SiAs bilayer by ML-r2SCAN+rVV10 (remark: this method failed a lab check) => work of separation 0.26 J/m²
LiSbO<sub>2</sub> bilayer by ML-r2SCAN+rVV10 (remark: this method failed a lab check) => work of separation 0.28 J/m²
MnAs<sub>2</sub>Te<sub>4</sub> bilayer by ML-r2SCAN+rVV10 (remark: this method failed a lab check) => work of separation 0.33 J/m²
ThSe<sub>3</sub> bilayer by ML-r2SCAN+rVV10 (remark: this method failed a lab check) => work of separation 0.28 J/m²
YOCl bilayer by ML-r2SCAN+rVV10 (remark: this method failed a lab check) => work of separation 0.27 J/m²
bilayer LuSbS4 by ML-r2SCAN+rVV10 (remark: this method failed a lab check) => work of separation 0.26 J/m²
bilayer CsBr2 by ML-r2SCAN+rVV10 (remark: this method failed a lab check) => work of separation 0.23 J/m²
VRuS<sub>4</sub> bilayer by ML-r2SCAN+rVV10 (remark: this method failed a lab check) => work of separation 0.38 J/m²
NbMoTe<sub>4</sub> bilayer by ML-r2SCAN+rVV10 (remark: this method failed a lab check) => work of separation 0.37 J/m²
bilayer Pd5AlBr2 by ML-r2SCAN+rVV10 (remark: this method failed a lab check) => work of separation 0.38 J/m²
NbPdTe<sub>5</sub> bilayer by ML-r2SCAN+rVV10 (remark: this method failed a lab check) => work of separation 0.36 J/m²
bilayer Bi2TeO2 by ML-r2SCAN+rVV10 (remark: this method failed a lab check) => work of separation 0.36 J/m²